Neural-network predictions (not simulated directly).

[ML-r2SCAN+rVV10 with HSE06 band edges] orthorhombic PbBi₂S₄(100)/monoclinic ScTaO₄(010) junction: valence offset (film less substrate) = 2.31 eV
[ML-r2SCAN+rVV10 with HSE06 band edges] hexagonal BeO(10-10)/orthorhombic YCrO₃(001) junction: valence offset (film less substrate) = -1.23 eV
[ML-r2SCAN+rVV10 with HSE06 band edges] R-3m KNdS2(10-14) on P61 In2Se3(10-10) (remark: 4f levels left out): valence offset (film less substrate) = -0.51 eV
[ML-r2SCAN+rVV10 with HSE06 band edges] cubic SrZrO₃(100)/orthorhombic InS(010) junction: valence offset (film less substrate) = -1.26 eV
[ML-r2SCAN+rVV10 with HSE06 band edges] hexagonal BeO(10-10)/monoclinic HgCdO₂(100) junction: valence offset (film less substrate) = -1.45 eV
[ML-r2SCAN+rVV10 with HSE06 band edges] tetragonal BaTe₃(101)/tetragonal CuInSe₂(103) junction: valence offset (film less substrate) = -0.33 eV
[ML-r2SCAN+rVV10 with HSE06 band edges] rhombohedral BaSiF₆(11-20)/hexagonal ZnO(0001)B junction, fit 4: valence offset (film less substrate) = -3.63 eV
[ML-r2SCAN+rVV10 with HSE06 band edges] cubic CeO₂(111)/orthorhombic PbZrO₃(100) junction: valence offset (film less substrate) = -1.71 eV
[ML-r2SCAN+rVV10 with HSE06 band edges] cubic BaF₂(111)/monoclinic Ba₃As₁₄(010) junction: valence offset (film less substrate) = -4.60 eV
[ML-r2SCAN+rVV10 with HSE06 band edges] orthorhombic MgSiN₂(010)/tetragonal BaSe₃(100) junction: valence offset (film less substrate) = -1.16 eV
[ML-r2SCAN+rVV10 with HSE06 band edges] orthorhombic Pb₂OClF(010)/cubic GaAs(111)A junction, fit 3: valence offset (film less substrate) = -2.32 eV
[ML-r2SCAN+rVV10 with HSE06 band edges] tetragonal SrWO₄(101)/rhombohedral LaAlO₃(0001) junction: valence offset (film less substrate) = -0.79 eV
[ML-r2SCAN+rVV10 with HSE06 band edges] Fm-3m NaBr(110) on P-3m1 CaI2(0001): valence offset (film less substrate) = -0.03 eV
[ML-r2SCAN+rVV10 with HSE06 band edges] rhombohedral TlSbTe₂(10-14)/hexagonal MgMoN₂(10-12) junction: valence offset (film less substrate) = -0.17 eV
[ML-r2SCAN+rVV10 with HSE06 band edges] P212121 GeF2(101) on Amm2 BaTiO3(100): valence offset (film less substrate) = 0.82 eV
[ML-r2SCAN+rVV10 with HSE06 band edges] Pnma Ca3AsN(110) on P42/nmc ZrO2(100): valence offset (film less substrate) = 3.84 eV